Machine-learning estimates, not calculations

AgMg(110)/Mo-terminated Mo2B(001) / ML-estimated r²SCAN+rVV10 (remark: this method has passed no lab check, and failed one on pairs that react) / work of separation 3 J/m²
P2/c ScTaO4(110) on P21/m HfSe3(10-1) / ML-estimated r²SCAN+rVV10 / work of separation 0.66 J/m²
LaLuO3(100)/RbErO2(0001) interface / ML-estimated r²SCAN+rVV10 / work of separation 0.3 J/m²
Co2FeAl(111)/TbAs(100) interface / ML-estimated r²SCAN+rVV10 / work of separation 2.75 J/m²
YPt2(111)/CaMg2Bi2(0001) interface / ML-estimated r²SCAN+rVV10 (remark: this method failed a lab check: work of separation) / work of separation 1.7 J/m²
FeAl6(100)/LuRh2(110) interface / ML-estimated r²SCAN+rVV10 / work of separation 4.33 J/m²
V(110) on BaF2(110) (fluorite structure) / ML-estimated r²SCAN+rVV10 (remark: this method failed a lab check: a work of adhesion's change between two substrates) / work of separation 0.69 J/m²
Bi(0001)/NbN(001) / ML-estimated r²SCAN+rVV10 (remark: this method has passed no lab check, and failed one on pairs that react) / work of separation 0.86 J/m²
Amm2 BaTiO3(100) on Pa-3 PtP2(100) / ML-estimated r²SCAN+rVV10 / work of separation 1.45 J/m²
MnIr(110)/Cu2SiSe3(010) interface / ML-estimated r²SCAN+rVV10 (remark: this method failed a lab check: work of separation) / work of separation 2.33 J/m²
Ta(110)/BaMoO3(100) interface / ML-estimated r²SCAN+rVV10 / work of separation 3.77 J/m²
P63/mmc Nb4AlC3(0001) on P63/mmc ZrNi3(10-11) / ML-estimated r²SCAN+rVV10 / work of separation 5.03 J/m²